All results below come from a machine-learned surrogate that estimates what the named method would give; none is a calculation or measurement. Some random noise has been added.

Property: E_bind (energy cost of separating the pair) for neutral defects; system: a H_{S}-Fe_{i} pair in 2H-molybdenum disulfide (P63/mmc, hexagonal); ML-predicted DFT-HSE06 value: 0.4 eV.
The separation energy per unit area (after relaxation, impurity kept on the side that minimizes the energy) for a film of Pt(001) on MgO(110) with 4.7 hydrogen atoms per square nanometre at the interface (remark: this method failed a lab check: a work of adhesion's change between two substrates), according to ML-predicted r2SCAN+rVV10, is 1.85 J/m^2.
The overall cluster binding energy (all species neutral, positive when more stable than the fully separated parts) obtained with ML-predicted DFT-HSE06 for the vacancy-dopant cluster Sn2TeV in diamond-cubic Ge (Fd-3m, cubic) is 3.4 eV.
We report the ML-predicted DFT-r2SCAN segregation energy (energy change on moving the dopant from inside the semiconductor to its most stable interface site) for a single aluminum atom replacing Ge at an interface site in the Nb3Ge/Ge(110) stack (remark: an idealized interface) as -0.7 eV.
ML-predicted r2SCAN+rVV10 predicts the interfacial work of separation for the Ta(110)/MgO(001) stack with carbon at a coverage of 0.56 ML between the layers (remark: this method failed a lab check: a work of adhesion's change between two substrates) to be 1.08 J/m^2.
With the ML-predicted r2SCAN+rVV10 functional, the relaxed separation energy per unit area for Pb(111) bonded to Si-terminated RuSi(111) with a sheet density of 1.4e15 oxygen atoms per cm² in between (remark: this method has passed no lab check, and failed one on pairs that react) works out to 1.0 J/m^2.
Entry for the molybdenum-niobium pair (MoSi–NbSi) in elemental silicon (Si): ML-predicted DFT-HSE06 binding energy (energy cost of separating the pair) for neutral defects = about 2.9 eV.
The ML-predicted DFT-r2SCAN data give the interfacial segregation energy (energy at the preferred interface site, taking the semiconductor interior as zero) for the Zn/SiGe(110) heterointerface hosting nitrogen occupying one Si site (remark: an idealized interface) as -1.92 eV.
With the ML-predicted DFT-HSE06 functional, the binding energy (energy released on pairing) for neutral pair from neutral constituents for Ta on Ga's site next to interstitial Ag in CuAu-I ordered InGaAs2 (P-4m2, an ordered alloy) works out to 0.8 eV.
Property: interfacial work of separation; system: the interface between Nb(110) and LiTaO3(10-10) containing 1.1e15 hydrogen atoms per square centimetre (remark: not checked against measurements); ML-predicted DFT-r2SCAN value: 1.01 J/m^2.
